Estimates for ideal, clean interfaces

{"formula": "NbAu2(10-11) (P6/mmm)/RbHoO2(10-11) (R-3m)", "xc": "ML-estimated r²SCAN+rVV10", "remark": "this method failed a lab check: work of separation", "interfacial work of separation [J/m²]": 1.17}
{"formula": "P4/nmm TaMoN(001) on I4/mmm VNi3(001)", "xc": "ML-estimated r²SCAN+rVV10", "interfacial work of separation [J/m²]": 3.15}
{"formula": "Pt(001) on CaTiO3(100) (orthorhombic perovskite structure)", "xc": "ML-estimated r²SCAN+rVV10", "remark": "this method failed a lab check: a work of adhesion's change between two substrates", "interfacial work of separation [J/m²]": 1.11}
{"formula": "Rh(001) on Sr2TiO4(001)", "xc": "ML-estimated r²SCAN+rVV10", "remark": "this method failed a lab check: a work of adhesion's change between two substrates", "interfacial work of separation [J/m²]": 1.26}
{"formula": "Pd(110) (Fm-3m)/BaO2(001) (I4/mmm)", "xc": "ML-estimated r²SCAN+rVV10", "remark": "this method failed a lab check: work of separation", "interfacial work of separation [J/m²]": 1.05}
{"formula": "Ti6Ge5(010) (Ibam)/SiC(110) (F-43m)", "xc": "ML-estimated r²SCAN+rVV10", "remark": "this method failed a lab check: work of separation", "interfacial work of separation [J/m²]": 2.93}
{"formula": "NiAl(110) on VB(111)", "xc": "ML-estimated r²SCAN+rVV10", "remark": "this method has passed no lab check, and failed one on pairs that react", "interfacial work of separation [J/m²]": 3.92}
{"formula": "Al(100) (Fm-3m)/HgF2(110) (Fm-3m)", "xc": "ML-estimated r²SCAN+rVV10", "remark": "this method failed a lab check: work of separation", "interfacial work of separation [J/m²]": 3.74}
{"formula": "Pm-3m NdCd(100) on Fm-3m MgO(100)", "xc": "ML-estimated r²SCAN+rVV10", "remark": "this method failed a lab check: work of separation", "interfacial work of separation [J/m²]": 0.78}
{"formula": "LiTl(110) (Pm-3m)/Cu2SnTe3(010) (Imm2)", "xc": "ML-estimated r²SCAN+rVV10", "interfacial work of separation [J/m²]": 0.87}
{"formula": "HfMo2(100) (Fd-3m)/La2Sn2O7(100) (Fd-3m)", "xc": "ML-estimated r²SCAN+rVV10", "remark": "this method failed a lab check: work of separation", "interfacial work of separation [J/m²]": 4.1}
{"formula": "BiOBr(001) (P4/nmm)/CaZrO3(001) (Pnma)", "xc": "ML-estimated r²SCAN+rVV10", "interfacial work of separation [J/m²]": 0.38}
{"formula": "Pt2Si(112) (I4/mmm)/Sr2Sn(100) (Pnma)", "xc": "ML-estimated r²SCAN+rVV10", "remark": "this method failed a lab check: work of separation", "interfacial work of separation [J/m²]": 2.15}
{"formula": "ZnS(100) (F-43m)/BaHI(001) (P4/nmm)", "xc": "ML-estimated r²SCAN+rVV10", "interfacial work of separation [J/m²]": 0.22}
{"formula": "PrH2(111) (Fm-3m)/AlN(10-10) (P63mc)", "xc": "ML-estimated r²SCAN+rVV10", "remark": "this method failed a lab check: work of separation", "interfacial work of separation [J/m²]": 1.48}
{"formula": "P63/mmc AlTi4N3(0001) on I4/mcm TlInSe2(211)", "xc": "ML-estimated r²SCAN+rVV10", "remark": "this method failed a lab check: work of separation", "interfacial work of separation [J/m²]": 2.78}
{"formula": "Ni(111) (Fm-3m)/HoHg(111) (Pm-3m)", "xc": "ML-estimated r²SCAN+rVV10", "interfacial work of separation [J/m²]": 3.09}
{"formula": "Cs(100) (Im-3m)/CaAg(001) (Cmcm)", "xc": "ML-estimated r²SCAN+rVV10", "interfacial work of separation [J/m²]": 0.5}
{"formula": "IrO2(101) (P42/mnm)/BaPdS2(010) (Cmcm)", "xc": "ML-estimated r²SCAN+rVV10", "remark": "this method failed a lab check: work of separation", "interfacial work of separation [J/m²]": 1.02}
{"formula": "TiAl3(101) (I4/mmm)/SrBr2(100) (P4/n)", "xc": "ML-estimated r²SCAN+rVV10", "remark": "this method failed a lab check: work of separation", "interfacial work of separation [J/m²]": 0.64}
{"formula": "Bi(0001) (R-3m)/Zr3Al3C5(0001) (P63/mmc)", "xc": "ML-estimated r²SCAN+rVV10", "interfacial work of separation [J/m²]": 1.12}
{"formula": "Nb2AlC(0001) (P63/mmc)/SrZnF4(101) (I41/a)", "xc": "ML-estimated r²SCAN+rVV10", "remark": "this method failed a lab check: work of separation", "interfacial work of separation [J/m²]": 1.97}
{"formula": "WSi2(001) (I4/mmm)/Nb3Au(100) (Pm-3n)", "xc": "ML-estimated r²SCAN+rVV10", "interfacial work of separation [J/m²]": 4.25}
{"formula": "ZrRu(111) (Pm-3m)/SmSI(0001) (R-3m)", "xc": "ML-estimated r²SCAN+rVV10", "remark": "this method failed a lab check: work of separation", "interfacial work of separation [J/m²]": 1.25}